Values estimated by a neural network (not first-principles results):

Task: estimate the ML-r2SCAN+rVV10 result for amorphous W56Zn34Ga10 oxide (remark: a learned potential made the glass).
Answer: Young's modulus 46.2 GPa

Q: What does ML-r2SCAN+rVV10 give for amorphous Ti86Fe14 oxide (remark: a learned potential made the glass)?
A: The Young's modulus is 120 GPa.

Q: What does ML-r2SCAN+rVV10 give for a-Se47Si35Te18 (remark: a learned potential made the glass)?
A: The Young's modulus is 14.4 GPa.

Q: What does ML-r2SCAN+rVV10 give for a-Si0.57Zn0.23Ba0.2O1.28N0.19 (remark: a learned potential made the glass)?
A: The Young's modulus is 69 GPa.

Q: What does ML-r2SCAN+rVV10 give for a-S70Te18Si12 (remark: a learned potential made the glass)?
A: The Young's modulus is 12.8 GPa.

Task: estimate the ML-r2SCAN+rVV10 result for a-Ga2O3-HfO2-SrO-ZnO (molar ratio 38.9:38.9:16.7:5.6) (remark: a learned potential made the glass).
Answer: Young's modulus 106 GPa

Q: What does ML-DFT-r2SCAN give for Zr38Co26Mo25Ni11 metallic glass (remark: a learned potential made the glass; the modulus is about 15% above a fully relaxed glass's)?
A: The Young's modulus is 103 GPa.

Task: estimate the ML-r2SCAN+rVV10 result for a-Si0.76Y0.24O0.72N0.78 (remark: a learned potential made the glass).
Answer: Young's modulus 144 GPa

Task: estimate the ML-r2SCAN+rVV10 result for a-Ge50Te41Sb9 (remark: a learned potential made the glass).
Answer: Young's modulus 33.9 GPa

Q: What does ML-r2SCAN+rVV10 give for amorphous Zr49Ti33Y18 oxide (remark: a learned potential made the glass)?
A: The Young's modulus is 131 GPa.

Q: What does ML-r2SCAN+rVV10 give for a-Al2O3-B2O3-ZrO2-CaO (molar ratio 50:13.9:21.3:14.8) (remark: a learned potential made the glass)?
A: The Young's modulus is 119 GPa.

Task: estimate the ML-r2SCAN+rVV10 result for a-Nb2O5-Bi2O3 (molar ratio 57:43) (remark: a learned potential made the glass).
Answer: Young's modulus 60 GPa

Q: What does ML-r2SCAN+rVV10 give for a-Si0.34C0.42N0.1H0.14 (2.382 g/cc) (remark: a learned potential made the glass)?
A: The Young's modulus is 184 GPa.

Q: What does ML-r2SCAN+rVV10 give for a-SiO2-Sc2O3 (molar ratio 77.3:22.7) (remark: a learned potential made the glass)?
A: The Young's modulus is 79 GPa.

Task: estimate the ML-r2SCAN+rVV10 result for amorphous Al68Si32 at 2.332 g/cm³ (remark: a learned potential made the glass).
Answer: Young's modulus 101 GPa

Task: estimate the ML-r2SCAN+rVV10 result for a-In2O3-Al2O3-SnO2 (molar ratio 71.3:13.9:14.8) (remark: a learned potential made the glass).
Answer: Young's modulus 114 GPa